Co3 Sb1 (space group I4/mmm) by ML-r2SCAN -> absolute value of the spin polarization at E_F 45.7 %
ordered Ba3Al1.5In1.5P5 (space group P2/c), phosphorus on the aluminum site (PAl), Δμ at the growth limit of lowest defect ΔH_f by ML-r2SCAN+rVV10 with HSE06 band edges (remark: further charges may be stable) -> E_form at the VBM (q = -1) 2.88 eV